Estimates from a network trained on simulations for known or invented materials (not first-principles results).

Q: What does ML-r2SCAN give for TmAs$_2$O$_4$Br (P$\bar{1}$)?
A: The average phonon frequency is 307 cm-1.

Task: estimate the ML-r²SCAN+rVV10 result for SrLi2SnSeS3 (P1).
Answer: average phonon frequency 205 cm-1

Q: What does ML-r2SCAN give for SrMg$_2$MoN$_4$ (Pmn2$_1$)?
A: The average phonon frequency is 384 cm-1.

Task: estimate the ML-r2SCAN result for BaB7 (Imma).
Answer: average phonon frequency 594 cm-1